| Formula | Symmetry | Functional | Energy of formation [eV/atom] |
|---|---|---|---|
| Sr₂FeSn₆ | Cmmm, #65 | ML-r2SCAN | -0.28 |
| Cs₄Ta₂Ni₃Rh₂N₇ | P-4m2, #115 | ML-r²SCAN+rVV10 | -0.52 |
| Zn₄Te₄As₇NF₈ | Cmc2₁, #36 | ML-r2SCAN | -1.26 |
| Na10Mg5Sn5Te12O8 | P-1 | ML-r²SCAN+rVV10 | -1.37 |
| La₅Y₂CoAg₂ | C2/m, #12 | ML-r2SCAN | -0.08 |
| NiRhPt | Cm, #8 | ML-r²SCAN+rVV10 | -0.03 |
| DyMnCu₆Ni₄P₇ | Pnma, #62 | ML-r2SCAN | -0.48 |
| Ta₂NbW₃Mo₆ | Immm, #71 | ML-r2SCAN | -0.12 |